Predictions of a model fitted to DFT for known or invented materials (not simulated directly)

crystal	space group	theory	result
tetragonal Zn₅Ru₆Sb₅	No. 82	ML-DFT (r2SCAN)	energy of the lowest non-ferromagnetic order relative to the ferromagnetic state 0 meV per magnetic atom
CuAl5O8	F-43m	ML-PBEsol+U	square of the largest thickness-shear coupling factor k 0.1 %